Within ML-r2SCAN, Ti3SiGeO10 (C2/m) is found to have a bulk elastic modulus of 223 GPa.
Within ML-HSE06, monoclinic CeBiHf6Si8O32 (Cm) is found to have an estimated band-gap energy of 1.79 eV.
tetragonal Sb2OTa(101) (I41/amd) was studied in ML-PBEsol, where its γ_surf equals 0.36 J/m2.
Within ML-r2SCAN, rhombohedral YNaS2(0001) (R-3m) (from the bulk band edges) is found to have an ionization potential of 3.59 eV.
Within ML-HSE06 on a learned potential's paths, Nb_i diffusion in tetragonal niobium(IV) oxide (P42/n) (ion charge: 2, path: the easiest) is found to have an Em of 1.36 eV.
Cs6HgBiSb2Se9 (P1) was studied in ML-HSE06, where its ε∞ equals 4.56.
Within ML-r2SCAN, Ag alloyed with Sb (T = 900 K) is found to have a grain boundary segregation free energy of -0.15 eV.
Within ML-r2SCAN, monoclinic Fe5Mo2 (C2/m) is found to have a formation enthalpy of 0.11 eV atom⁻¹.
Within ML-r2SCAN, Ni alloyed with Sr (T = 700 K) is found to have a grain boundary segregation free energy of -2.18 eV.
Within ML-r2SCAN, the (01-12) surface of Tl2TiTeO6 (R3) (from the bulk band edges) is found to have an ionization potential of 5.57 eV.
amorphous Ge19S45Se36 was studied in ML-r2SCAN+D3 (remark: a learned potential made the glass), where its formation energy per atom (ΔEf) equals -0.10 eV atom⁻¹.
monolayer arsenene on Ga(010) was studied in ML-r2SCAN+rVV10 with HSE06 band edges (remark: this method failed a lab check), where its φBn equals 0.72 eV.
Within an ML model of a dielectric-dependent hybrid + spin-orbit coupling, the PbTiO3–Y0.5Bi0.5Sc0.25In0.75O3 heterointerface grown on KNbO3(001) (remark: this method failed a lab check) is found to have a conduction band discontinuity ΔEc (positive if higher in the second layer) of 1.72 eV.
CaPdBi2 (P21/m) was studied in ML-r2SCAN, where its formation enthalpy equals -0.58 eV atom⁻¹.
hexagonal Nb2Se (P63/mmc) was studied in ML-r2SCAN, from the Fermi surface, where its average plasma frequency ωp equals 3.61 eV.
Within ML-r2SCAN+rVV10, tetragonal CsNaCdTe2 (I-4m2) is found to have an average LTC at 300 K excluding isotope scattering, from r2SCAN Boltzmann transport calculations of 0.90 W/(m·K).
The Ba_Lu–Lu_Ba double antisite in trigonal BaLuCo3WO7 (P3m1) (charge: 0) was studied in ML-r2SCAN+U, where its antisite pair formation energy (nearby sites) equals 2.47 eV.
orthorhombic ZrMnCoPdO6 (Imma) was studied in ML-r2SCAN+U, where its formation enthalpy equals -2.01 eV atom⁻¹.
cubic NaBr(110) grown on rhombohedral KBrO3(11-20) was studied in ML-r2SCAN+rVV10 (remark: this method failed a lab check), where its separation work equals 0.33 J/m2.
Within ML-HSE06 + spin-orbit coupling, Al0.375Ga0.625As0.4375P0.5625/In0.125Ga0.875As on InP(001) (remark: this method failed a lab check) is found to have a conduction band discontinuity ΔEc (positive if higher in the second layer) of -0.41 eV.
a TiCu contact to InP(110) was studied in ML-r2SCAN with HSE06 band edges (remark: this method failed a lab check), where its φBn equals 0.25 eV.
Within ML-r2SCAN, tetragonal CaCu2O2 (I41/amd) is found to have an εs of 19.8.
Within ML-r2SCAN, trigonal Si2B2P2PtPb2 (P3m1) is found to have a plasma frequency of 3.56 eV.
Within ML-HSE06, on the structure from r2SCAN, monoclinic Zn4B2O7 (C2) is found to have an ε∞ of 3.04.
Within ML-r2SCAN, orthorhombic Nb2TiSn (Cmmm) is found to have a formation enthalpy of -0.20 eV atom⁻¹.
the monolayer WSSe (Se side down)/TiN(100) interface was studied in ML-r2SCAN+rVV10, where its rigid work of separation equals 0.55 J/m2.
a ScAu contact to 6H-SiC(000-1) was studied in ML-r2SCAN, where its interfacial energy γ equals 1.49 J/m2.
P-3m1 Er2O2Se(0001) on Fm-3m ZrO2(111), fit 2 was studied in ML-r2SCAN+rVV10 with HSE06 band edges (remark: 4f levels left out), where its valence band discontinuity ΔEv (positive if higher in the film) equals 2.13 eV.
Within ML-r2SCAN, tetragonal PdPtAuGa (P4/mmm) is found to have an estimated band-gap energy of 0.00 eV.
Within ML-r2SCAN+rVV10, amorphous Al0.12As0.07Se0.81 (remark: a learned potential made the glass) is found to have an E-modulus of 15.5 GPa.
Within ML-DD-RSH-CAM, Ni on Zn's site in CuZn2AlS4 (I-42m) (remark: further charges may be stable) is found to have a charge-state transition level (1+/0) referenced to the VBM of 0.97 eV.
monoclinic SrYBO4(130) (P21/m) (from the bulk band edges) was studied in ML-r2SCAN, where its ionization potential equals 5.19 eV.